A fitted model's guesses (not first-principles results).

ML-r2SCAN+rVV10 with HSE06 band edges run on Ga (010)/PbF2 (111) stack finished: electron Schottky barrier = 2.12 eV
ML-r2SCAN+rVV10 with HSE06 band edges run on cubic TiPtGe (110) with a cubic BaO (100) overlayer finished: valence-band edge of BaO above that of TiPtGe = -2.57 eV
an ML model of a dielectric-dependent hybrid + SOC run on BaxSr1−xTiO3 (x = 0.5)/LaScO3 heterojunction grown on SrHfO3(001) (remark: this method failed a lab check) finished: valence-band edge of Ba0.5Sr0.5TiO3 above that of LaScO3 = 0.49 eV
ML-r²SCAN run on triclinic CuInGa4Se8 in No. 1 finished: static dielectric constant = 10.7
ML-HSE06 run on rhombohedral Zn2In2O5 in No. 148 finished: high-frequency relative permittivity = 3.96
ML-r2SCAN+rVV10 run on Re (0001)/NbB (111) stack (remark: this method failed a lab check) finished: work of separation = 5.08 J/m2
ML-r²SCAN run on trigonal MgVP2 in No. 156 finished: shear modulus μ = 39.0 GPa
ML-r²SCAN run on orthorhombic La2NiN3 (1 0 3) in No. 71 finished: DFT-r2SCAN adsorption energy of atomic sulfur = -1.85 eV
ML-r2SCAN with HSE06 band edges run on tetragonal LaZnPO in No. 129, C_P center (remark: further charges may be stable) finished: E(0/-) - E_VBM = 0.46 eV
ML-r²SCAN run on RhSn2 deposited on BeTe (110) finished: interface energy per unit area = 0.93 J/m2
ML-r²SCAN run on hexagonal Ba5In6Ga4S20 in No. 174 finished: ε_elec from r2SCAN = 5.26
ML-r²SCAN run on triclinic Ta3Be2NbZnTe4S3 in No. 2 finished: ε_elec from r2SCAN = 13.7
ML-r²SCAN run on hexagonal Ba3LuAs2O9 in No. 194 finished: shear modulus μ = 56 GPa
ML-r²SCAN run on monoclinic YAg2SnSe4 in No. 10 finished: formation energy = -0.83 eV per atom
an ML model of a dielectric-dependent hybrid + SOC run on β-AlGaO3/β-AlxIn1−xGaO3 (x = 0.75) heterojunction grown on β-In0.25Ga1.75O3(001) (remark: this method failed a lab check) finished: valence-band edge of β-AlGaO3 above that of β-Al0.75In0.25GaO3 = -0.04 eV
an ML model of the study of adsorption in HSE06+D4 (starting from r2SCAN's structures) run on monoclinic Lu3U2O10 (1 0 -1) in No. 12 finished: H adsorption energy (HSE06+D4) = -1.04 eV
ML-r²SCAN run on Y5OsAl2 in P-6m2 finished: shear modulus μ = 29.2 GPa
ML-r²SCAN run on bcc Cr, single lanthanum impurity atom finished: solution energy relative to the elemental solute = 4.81 eV
ML-r2SCAN+rVV10 run on amorphous Sb33Sn24Ge16Se27 (remark: a learned potential made the glass) finished: formation energy per atom = -0.05 eV per atom
ML-r²SCAN run on orthorhombic Ti5ON4 in No. 71 (remark: without LO-TO splitting) finished: highest optical phonon frequency at Γ = 600 cm^-1
ML-HSE06 run on orthorhombic Ac2O3 in No. 62, H_O center (remark: further charges may be stable) finished: E(+/0) - E_VBM = 3.92 eV
ML-r²SCAN run on tetragonal AcPd2Sb2 (1 1 2) in No. 139 finished: electron work function = 3.92 eV
ML-r²SCAN run on trigonal GeTeSe (10-10) in No. 156 finished: DFT-r2SCAN adsorption energy of atomic chlorine = -0.05 eV
ML-r2SCAN+rVV10 with HSE06 band edges run on orthorhombic CuSe2 (010) deposited on tetragonal Si3Ge (112) [diamond structure (110)], fit 3 (remark: this method failed a lab check) finished: electron Schottky barrier = 0.42 eV
ML-r²SCAN run on largely disordered AlHf on amorphous HfO2 (remark: a learned potential made the glass) finished: unrelaxed W_sep = 3.21 J/m2
ML-r²SCAN run on amorphous Al65Hf26La9 oxide (remark: a learned potential made the glass) finished: total dielectric constant (electronic + ionic) = 12.9
ML-PBEsol run on FeMo3Pt in P-3m1 finished: intrinsic resistivity at 300 K = 41.2 uOhm cm
ML-r²SCAN run on trigonal TlSbS3 in No. 163 finished: incompressibility = 25.6 GPa
ML-r2SCAN+rVV10 run on CuNpS2 in P21/c, neutral S vacancy, S-rich finished: formation enthalpy = 3.92 eV
an ML model of a learned potential run on non-crystalline Al16Ga15Se69 finished: specific mass = 4.12 g/cc
ML-HSE06 run on non-crystalline Ge15As4Te71Se10 (remark: a learned potential made the glass) finished: estimated band gap excluding tail states = 1.34 eV
ML-r2SCAN+rVV10 with HSE06 band edges run on Td-WTe2/HfS2 monolayer junction (remark: this method failed a lab check) finished: electron Schottky barrier = 0.24 eV